Machine-learning estimates, not calculations

{"compound": "ScGe(111) deposited on LaSe(100)", "method": "surrogate r²SCAN+rVV10", "work of separation [J/m²]": 1.31}